Estimates, from a fitted model

For each compound: ML-estimated mean atomic volume [Å³/atom]; ML-estimated Debye temperature θ_D [K]; ML-estimated thermal expansion coefficient [10⁻⁶ K⁻¹]; ML-estimated energy of formation [eV atom⁻¹]; ML-estimated bulk modulus [GPa]
MgGa3: 18.65 270 20.8 -0.12 55
Na4Mg3Cl10: 22.4 303 30.3 -2.18 29
TmInSe2O: 21.1 221 12.5 -1.94 69
K2H3C6S7N3: 17.28 219 30.1 -0.13 11
KPb6P7O24: 14.30 303 15.4 -2.18 51
RbZnBS3: 23.8 227 23.0 -1.03 24
Y3ZrAu5: 21.4 195 13.4 -0.81 100
Li3Sb5: 24.8 222 19.6 -0.32 31
LiAg3Se2 (lithium silver selenide): 20.2 178 23.1 -0.44 50
Ag15As4Cl3O16 (No. 220): 15.55 188 16.3 -0.77 64
BaAl2S4: 25.1 291 12.0 -1.81 38
Cu3SnS3I: 21.9 247 11.8 -0.41 55
intermetallic Ba5Ga4.9Sn0.1Pb: 31.6 186 19.1 -0.53 30
Sr2CeLu4Se2O16: 13.80 368 8.1 -2.93 110
Ag2HIn2S2N2I: 19.86 185 13.8 -0.20 44
BaSnC2O7: 13.27 345 14.3 -2.10 61